Approximate values from a learned model for materials that may not exist.

We ran ML-r²SCAN+rVV10 on triclinic MgFe₂Se₄ in #2 (remark: without LO-TO splitting) and found that its ω_max(Γ) is 294 1/cm. We ran ML-r²SCANh on triclinic La₇Nb₇Br₁₅O₁₅ in #2 (remark: without LO-TO splitting) and found that its ω_max(Γ) is 771 1/cm. When TlGdW2O8 in P3 is calculated with ML-r²SCAN (remark: without LO-TO splitting), the ω_max(Γ) is 947 1/cm. When cubic BaSrCoNbO₆ in #216 is calculated with ML-PBE0 (remark: without LO-TO splitting), the ω_max(Γ) is 845 1/cm. When monoclinic Sr₅Ca₃O₁₂F in #4 is calculated with ML-r²SCAN+U (remark: without LO-TO splitting), the ω_max(Γ) is 1079 1/cm. We ran ML-r²SCAN+rVV10 on HfO(IO3)2 in Cmc21 (remark: without LO-TO splitting) and found that its ω_max(Γ) is 893 1/cm. When tetragonal MnHgS₂ in #115 is calculated with ML-r²SCAN+U+rVV10 (remark: without LO-TO splitting), the ω_max(Γ) is 302 1/cm. When hexagonal Mn₂GeMo₄W₂O₂₁ in #190 is calculated with ML-r²SCAN+U (remark: without LO-TO splitting), the ω_max(Γ) is 1035 1/cm.